Machine-learning estimates, not calculations

Compound	Space group	Case	Method	Migration barrier [eV]
3C-SiC	-	Si-vacancy-assisted migration of Si-site Bi, +1 charge state	surrogate HSE06	7.06
Sc2O3	Ia-3	N migration by the interstitial mechanism, bixbyite, charge -1	estimated r2SCAN	1.48
orthorhombic Si2N2O	-	Zn interstitial migration, +1 charge state	ML-estimated HSE06	0.45
HfO2	Pca21	Lu migration by the vacancy mechanism, polar orthorhombic, on Hf's site, paired with a vacancy of Hf, charge -5	ML-estimated HSE06	2.98
rocksalt MgO	-	O-vacancy-assisted migration of O-site Te, +2 charge state	estimated r2SCAN	3.37
wurtzite BeO	-	O-vacancy-assisted migration of O-site P, -1 charge state	estimated r2SCAN	4.96
corundum Al2O3	-	Sb interstitial migration, +1 charge state	ML-r2SCAN	2.07
fluorite-type CaF2	-	Sn interstitial migration, +2 charge state	ML-r2SCAN	1.75
zincblende GaAs	-	Ta interstitial migration, +2 charge state	ML-predicted r2SCAN	1.92
hexagonal La2O3	-	O-vacancy-assisted migration of O-site Se, neutral	ML-HSE06	3.05